Machine-learning estimates for materials that may not exist (not simulated directly)

LaNi2Zn (R-3m)
functional: ML-r2SCAN
formation energy: -0.33 eV per atom

RhSi on top of InGaP$_{2}$(110)
functional: ML-r2SCAN with HSE06 band edges
remark: this method failed a lab check
electron barrier: 0.86 eV

amorphous hafnium titanium oxide (Hf$_{0.69}$Ti$_{0.31}$O$_{2}$)
functional: ML-r2SCAN with HSE06's shift
remark: a learned potential made the glass; this method failed a lab check
estimated Tauc gap: 4.28 eV

Mg$_{7}$ZnAl$_{12}$O$_{24}$Se$_{2}$ (R3m, #160), (12$\bar{3}$2) surface
functional: ML-r2SCAN
surface energy: 1.60 J/m²

TaAl$_{3}$ on top of Si(110)
functional: ML-r2SCAN
interface energy: 1.19 J/m²

Cu4Ga5Sn (P4/mmm)
functional: ML-r2SCAN
estimated band gap: 0.00 eV

NdRhO$_{3}$(001) deposited on trigonal SiO$_{2}$(10$\bar{1}$1), coincidence cell 2
functional: ML-r2SCAN+rVV10 with HSE06 band edges
remark: 4f levels left out
valence offset (film less substrate): 2.89 eV

K$_{3}$Ga$_{3}$Te$_{2}$SeS$_{3}$ (P$\bar{1}$, #2)
functional: ML-r2SCAN
formation energy: -1.04 eV per atom

Cr$_{3}$Ga on top of InAlAs$_{2}$(001)
functional: ML-r2SCAN
interface energy: 1.57 J/m²

CuMgF$_{5}$ (Immm, #71), (010) surface, from the bulk band edges
functional: ML-r2SCAN
ionization energy: 9.82 eV

Li$_{2}$TeGeO$_{4}$ (Pc, #7)
functional: ML-HSE06
estimated band gap: 3.95 eV

CaB$_{2}$As$_{2}$ (P6$_{3}$/mmc, #194), (10$\bar{1}$0) surface
functional: ML-r2SCAN
surface energy: 0.91 J/m²

Ca$_{3}$Ga$_{2}$N$_{4}$ (C2/c, #15), Ag-for-Ga substitution, at the allowed chemical potentials that minimize its formation energy
functional: ML-r2SCAN with HSE06 band edges
remark: further charges may be stable
formation energy with Fermi level in mid gap: 2.97 eV

Ba2Ni5B4 (C2/m), (001) surface
functional: an ML model of the study of adsorption in HSE06 (starting from r2SCAN's structures)
adsorption energy of Cl by HSE06: -2.70 eV

PtZn/a-HfO$_{2}$, with 2 O/nm² at the interface
functional: ML-r2SCAN
remark: a learned potential made the glass
unrelaxed work of separation: 2.54 J/m²

La$_{2}$Rh$_{4}$Al$_{3}$ (Cmce, #64), (130) surface
functional: ML-r2SCAN
work function: 3.38 eV